A machine-learned model estimated all of the following values to approximate the stated functional; they are not calculations or measurements. Some random noise has been added.

Applied to the complex formed by As substituting for Ge and Pd substituting for Si in zinc-blende SiGe (long-range-ordered alloy), estimated hybrid DFT (HSE06) gives the binding energy (neutral pair from neutral constituents, energy released on pairing) as 1.82 eV.
With the estimated hybrid DFT (HSE06) functional, the binding energy of the complex (neutral defects, positive means attraction) for the complex formed by a niobium atom occupying a germanium lattice site and a scandium atom occupying a germanium lattice site in zincblende SiGe (chemically ordered alloy) works out to 1.32 eV.
What does estimated hybrid DFT (HSE06) give for the interstitial-to-cluster binding energy of diamond-cubic Ge (Fd-3m) containing the Zn_i defect attached to a complex of one vacancy and two Zn on adjoining lattice sites (remark: all defects neutral)? 3.4 eV.
In the case of the S–Na complex (S(Ge)–Na(Ge)) in Ge, the pair binding energy (neutral defects, > 0 is attractive) from estimated hybrid DFT (HSE06) is about 2.8 eV.
